Wherever a method is named below, the value is a machine-learned estimate of what it would give, not a calculation or measurement. Some random noise has been added.

For the binding energy (neutral pair from neutral constituents, energy released on pairing) for the B-Co pair (B(Hf)–Co(Zr)) in HZO (Pc, an ordered alloy), the estimated HSE06 value is 0.5 eV.
For one Cu atom in an interstitial position where Y (hcp) meets Ge (111) (remark: an idealized interface), we find the estimated r2SCAN best-site segregation energy to be about -2.6 eV.
The estimated HSE06 value of the pairing energy (neutral defects, energy cost of separating the pair) for C on Ge's site next to Cd on Ge's site in diamond-cubic Ge (Fd-3m) is about 0.9 eV.
For reference, the estimated r2SCAN work of separation (relaxed, with the impurity staying on whichever surface gives the lower energy) for Os (0001) on ZnO (10-10) with 6.0e14 S atoms per square centimetre where the two meet (remark: not checked against measurements) is about 0.3 J m-2.
The entry for the dopant-decorated vacancy Zn2V in silicon with an interstitial H atom attached records the estimated HSE06 interstitial binding energy (relative to the existing neutral cluster and a distant neutral interstitial, positive if bound) as 2.44 eV.
In the case of the interface between Tl (0001) and W2C (111) containing 8.8e14 Mg atoms per square centimetre (remark: not checked against measurements), the separation energy per unit area (after relaxation, impurity kept on the side that minimizes the energy) from estimated r2SCAN is 1.13 J m-2.
Estimated r2SCAN | the Rh (001)/polar orthorhombic hafnia-type ZrO2 (100) stack with 4.9e14 S atoms per square centimetre between the layers (remark: not checked against measurements) | work of separation (relaxed, with the impurity staying on whichever surface gives the lower energy) | 0.0 J m-2
Note that the estimated HSE06 binding energy of the complex (neutral defects, positive if bound) for the yttrium–chromium complex (Y_{Si}–Crᵢ) in zinc-blende Si₀.₅Ge₀.₅ (alloy in an ordered configuration) is about 1.9 eV.
The estimated r2SCAN+rVV10 functional places the relaxed interfacial work of separation for Sn (100) on polar orthorhombic hafnia-type ZrO2 (210) with B at 7.8 atoms per nm² where the two meet (remark: this method failed a lab check: a work of adhesion's change between two substrates) at 0.4 J m-2.
In the case of Cr at an interstitial site held at a vacancy decorated with two Ge on adjacent substitutional sites in elemental silicon (remark: all defects neutral), the incremental interstitial binding energy from estimated HSE06 is about 2.8 eV.
Method: estimated r2SCAN; property: bulk-to-interface transfer energy (dopant energy at the best interface site minus that in the semiconductor); structure: the C interstitial at the boundary between Si (100) and a film of CuTe (remark: an idealized interface); value: -1.1 eV.
